Learned estimates of DFT results for real and hypothetical materials:

ScTi7Mo2N9 (C2/m) by ML-r²SCAN -> bulk elastic modulus 289 GPa
Be2SnGeP4 (P2221) by ML-r²SCAN -> bulk elastic modulus 84 GPa
Ca2NiRuO5 (R32) by ML-r2SCAN+U -> bulk elastic modulus 135 GPa
Pu2C3-type Gd2C3 by ML-r²SCAN -> bulk elastic modulus 112 GPa